Formula, Symmetry, Case, Theory, Remark, Result
amorphous Ca₄₆Ni₂₂Zr₁₇B₁₅, -, -, ML-r²SCAN, a learned potential made the glass, density 3.08 g/cm³
Y3IrBScIn3, P-6, -, ML-r²SCAN, -, shear modulus 45.8 GPa
amorphous Sb₃₆S₃₅As₂₂Nb₇, -, -, ML-r2SCAN with HSE06's shift, a learned potential made the glass; this method failed a lab check, predicted Tauc gap 0.80 eV
Al0.6875Ga0.3125As0.875Sb0.125/AlAs0.3125Sb0.6875 on InP(001), -, -, ML-HSE06+SOC, this method failed a lab check, electron barrier from the first layer into the second 0.13 eV
PtRhTiZn, I-4m2, -, ML-r²SCAN, -, formation energy -0.87 eV/atom
NaBr (sodium bromide), Fm-3m, -, ML-r²SCAN, -, electronic permittivity 2.70
NpP₄S₁₂, I4₁/a, -, ML-r2SCAN+rVV10, -, predicted band gap 1.19 eV
GeIn₂S₄, Pnma, "Cr_In, growth conditions giving the lowest defect formation energy", ML-r2SCAN with HSE06 band edges, further charges may be stable, formation energy with Fermi level in mid gap 0.66 eV
CdSe₃Zn₂, Cc, Al_Zn, "an ML model of the study of a defect (r2SCAN+rVV10, against HSE06's band edges)", further charges may be stable, "defect's formation energy in mid-gap, under the growth that favours it -0.37 eV"
KS₂Se₂V₂, I-4m2, (001) slab, ML-r²SCAN, -, surface energy 0.22 J/m2
Cu(SCN)₂ (copper(II) thiocyanate), P-1, "(001) slab, from the bulk band edges", ML-r2SCAN+rVV10, -, ionization energy 6.30 eV
amorphous Al₀.₇₄Hf₀.₂₆O₀.₈N₀.₅₅, -, -, ML-r²SCAN, a learned potential made the glass, static dielectric constant 12.9
zinc germanium phosphide (110) (I-42d)/tellurium (10-10) (P3₁21), -, -, ML-r2SCAN+rVV10, this method failed a lab check, work of separation 0.51 J/m²
aluminum nitride (000-1) with an AuPb₂ overlayer, -, -, ML-r²SCAN, -, interface energy 1.95 J/m²
FeO₆PdPt₂, Cmmm, T/K = 300, ML-r2SCAN+U, -, isotopically pure lattice thermal conductivity 32.4 W/(m K)
CaB2C6, Cmmm, "B and Ca on each other's sites, charge: 0", ML-r²SCAN, -, energy to exchange two nearby atoms 7.87 eV